ML-HSE06 + spin-orbit coupling gives an In₀.₅₆₂₅Al₀.₄₃₇₅As₀.₉₃₇₅Sb₀.₀₆₂₅/InP₀.₅₆₂₅As₀.₄₃₇₅ heterostructure, coherently strained to (110)-oriented Zn₀.₄₃₇₅Cd₀.₅₆₂₅Se (remark: this method failed a lab check) a valence band offset ΔEv (positive if lower in InAs₀.₄₃₇₅P₀.₅₆₂₅) of 0.05 eV.

ML-HSE06 + spin-orbit coupling gives a Ga₀.₇₅In₀.₂₅As/Al₀.₅Ga₀.₅As₀.₅₆₂₅Sb₀.₄₃₇₅ heterostructure, coherently strained to (001)-oriented GaAs (remark: this method failed a lab check) a valence band offset ΔEv (positive if lower in Al₀.₅Ga₀.₅As₀.₅₆₂₅Sb₀.₄₃₇₅) of -0.27 eV.